Machine-learning estimates for materials that may not exist.

Task: estimate the ML-r2SCAN+rVV10 result for a neutral Li vacancy in LiCdGaTe3 in Cm.
Answer: vacancy-induced Δμ$_{tot}$ 0.069 μB

Q: What does ML-r2SCAN + spin-orbit coupling give for Na$_3$GaP$_2$ in Ibam?
A: The valence-band spin splitting is 0.00 meV.

Task: estimate the ML-r²SCAN result for CaAl$_2$Si$_2$ in P$\bar{3}$m1.
Answer: L* (CIELAB colour) 74.1

Q: What does ML-r²SCAN give for La$_4$SbS$_2$ in Cmcm?
A: The reflectance (λ = 450 nm) is 29.7 %.